Machine-learning estimates:

- triclinic CaGe2O5 (10-1) deposited on tetragonal SnF4 (001): ML-r2SCAN+rVV10 with HSE06 band edges valence band offset Ev(CaGe2O5) − Ev(SnF4) 3.4 eV
- rhombohedral NaHoS2 (10-11) deposited on tetragonal Ga2Te5 (121): ML-r2SCAN+rVV10 with HSE06 band edges (remark: 4f levels left out) valence band offset Ev(NaHoS2) − Ev(Ga2Te5) -1.1 eV
- Pbca HfO2(010) on R-3m NaHF2(01-12): ML-r2SCAN+rVV10 with HSE06 band edges valence band offset Ev(HfO2) − Ev(NaHF2) 3.2 eV
- P63/mmc MoSe2(0001) on Fm-3m PbSe(110): ML-r2SCAN+rVV10 with HSE06 band edges valence band offset Ev(MoSe2) − Ev(PbSe) -0.6 eV
- orthorhombic Te2SO7 (110) deposited on hexagonal Si3N4 (0001): ML-r2SCAN+rVV10 with HSE06 band edges valence band offset Ev(Te2SO7) − Ev(Si3N4) -1.3 eV
- tetragonal AlInP2 (112) [zincblende (110)] deposited on hexagonal ZnO (10-10): ML-r2SCAN+rVV10 with HSE06 band edges valence band offset Ev(AlInP2) − Ev(ZnO) 1.6 eV
- rhombohedral RbSmS2 (11-20) deposited on cubic PbS (110): ML-r2SCAN+rVV10 with HSE06 band edges (remark: 4f levels left out) valence band offset Ev(RbSmS2) − Ev(PbS) -1.4 eV
- rhombohedral LaAlO3 (11-20) deposited on NbNiSi (110) [F-43m]: ML-r2SCAN+rVV10 with HSE06 band edges valence band offset Ev(LaAlO3) − Ev(NbNiSi) -3.3 eV
- monoclinic SrGa4O7 (100) deposited on hexagonal ScAl3C3 (10-14), fit 2: ML-r2SCAN+rVV10 with HSE06 band edges valence band offset Ev(SrGa4O7) − Ev(ScAl3C3) -3.3 eV
- monoclinic Cu2SiS3 (010) deposited on perovskite SrBiO3 (10-1): ML-r2SCAN+rVV10 with HSE06 band edges valence band offset Ev(Cu2SiS3) − Ev(SrBiO3) 0.2 eV
- orthorhombic Ag2GeS3 (100) deposited on M-LiTa3O8 (11-1): ML-r2SCAN+rVV10 with HSE06 band edges valence band offset Ev(Ag2GeS3) − Ev(LiTa3O8) 2.6 eV
- cubic BaF2 (110) deposited on trigonal MgI2 (0001): ML-r2SCAN+rVV10 with HSE06 band edges valence band offset Ev(BaF2) − Ev(MgI2) -1.8 eV
- ilmenite-type CaSnO3 (01-12) deposited on P2Te3 (0001) [R-3m]: ML-r2SCAN+rVV10 with HSE06 band edges valence band offset Ev(CaSnO3) − Ev(P2Te3) -2.3 eV
- triclinic HfZrO4 (110) [baddeleyite (110)] deposited on trigonal SrMg2As2 (10-11), fit 2: ML-r2SCAN+rVV10 with HSE06 band edges valence band offset Ev(HfZrO4) − Ev(SrMg2As2) -3.4 eV
- P-3m1 Ge2Sb2Te5(0001) on Fm-3m MgSe(100): ML-r2SCAN+rVV10 with HSE06 band edges valence band offset Ev(Ge2Sb2Te5) − Ev(MgSe) 0.7 eV
- orthorhombic perovskite NaMgF3 (010) deposited on orthorhombic GeF2 (100): ML-r2SCAN+rVV10 with HSE06 band edges valence band offset Ev(NaMgF3) − Ev(GeF2) -2.9 eV